ML estimates for known or invented materials (not calculations)

ML-r²SCAN run on amorphous Fe75Te25 (remark: a learned potential made the glass) finished: mass density (ρ) = 7.17 g cm⁻³
ML-r2SCAN+rVV10 run on amorphous 72.9HfO2·22.9ZrO2·4.2Ta2O5 (remark: a learned potential made the glass) finished: mass density (ρ) = 8.55 g cm⁻³
ML-r2SCAN+rVV10 run on amorphous Al41Cu35Hf24 oxide (remark: a learned potential made the glass) finished: mass density (ρ) = 5.95 g cm⁻³
ML-r2SCAN+rVV10 run on amorphous In69Hf28Sn3 oxide (remark: a learned potential made the glass) finished: mass density (ρ) = 7.62 g cm⁻³
ML-r²SCAN run on amorphous Ti82B18 (remark: a learned potential made the glass) finished: mass density (ρ) = 4.54 g cm⁻³
ML-r2SCAN+rVV10 run on amorphous W84Si11Zr5 oxide (remark: a learned potential made the glass) finished: mass density (ρ) = 5.06 g cm⁻³
ML-r2SCAN+rVV10 run on a-Y51Ge19As30 (remark: a learned potential made the glass) finished: mass density (ρ) = 5.28 g cm⁻³
ML-r2SCAN+rVV10 run on amorphous La94Hf6 oxide (remark: a learned potential made the glass) finished: mass density (ρ) = 6.40 g cm⁻³
ML-r2SCAN+rVV10 run on amorphous 52SnO2·28ZnO·11WO3·9SiO2 (remark: a learned potential made the glass) finished: mass density (ρ) = 6.08 g cm⁻³
ML-r2SCAN+rVV10 run on amorphous Ge45Mg55 (remark: a learned potential made the glass) finished: mass density (ρ) = 3.37 g cm⁻³
ML-r2SCAN+rVV10 run on amorphous 56SnO2·28ZnO·16WO3 (remark: a learned potential made the glass) finished: mass density (ρ) = 6.48 g cm⁻³
ML-r2SCAN+rVV10 run on a-Si0.71Zr0.29O1.106N0.596 (remark: a learned potential made the glass) finished: mass density (ρ) = 3.49 g cm⁻³
ML-r2SCAN+rVV10 run on amorphous Si46Zn46Ge8 oxide (remark: a learned potential made the glass) finished: mass density (ρ) = 3.65 g cm⁻³
ML-r2SCAN+rVV10 run on amorphous Sc89Al11 oxide (remark: a learned potential made the glass) finished: mass density (ρ) = 3.77 g cm⁻³
ML-r2SCAN+rVV10 run on amorphous Hf75Zr20Ta5 oxide (remark: a learned potential made the glass) finished: mass density (ρ) = 8.67 g cm⁻³
ML-r2SCAN+rVV10 run on a-(Al2O3)0.626(HfO2)0.325(SrO)0.049 (remark: a learned potential made the glass) finished: mass density (ρ) = 4.80 g cm⁻³
ML-r2SCAN+rVV10 run on a-(In2O3)0.76(Al2O3)0.096(Ga2O3)0.067(SnO2)0.077 (remark: a learned potential made the glass) finished: mass density (ρ) = 6.48 g cm⁻³
ML-r²SCAN run on a-Ta9B80P11 (remark: a learned potential made the glass) finished: mass density (ρ) = 6.27 g cm⁻³
ML-r2SCAN+rVV10 run on amorphous 41ZrO2·37TiO2·22PbO (remark: a learned potential made the glass) finished: mass density (ρ) = 5.68 g cm⁻³
ML-r2SCAN+rVV10 run on amorphous 37.9HfO2·34.7SiO2·22.1CaO·5.3P2O5 (remark: a learned potential made the glass) finished: mass density (ρ) = 4.96 g cm⁻³
ML-r2SCAN+rVV10 run on a-Al0.78La0.11Mg0.11O1.339N0.07 (remark: a learned potential made the glass) finished: mass density (ρ) = 3.60 g cm⁻³
ML-r2SCAN+rVV10 run on a-(Na2O)0.78(Y2O3)0.17(B2O3)0.05 (remark: a learned potential made the glass) finished: mass density (ρ) = 3.26 g cm⁻³
ML-r2SCAN+rVV10 run on amorphous Ti61N18Pb11Zn10 oxide (remark: a learned potential made the glass) finished: mass density (ρ) = 4.76 g cm⁻³
ML-r2SCAN+rVV10 run on amorphous Ge49S21Se30 (remark: a learned potential made the glass) finished: mass density (ρ) = 4.30 g cm⁻³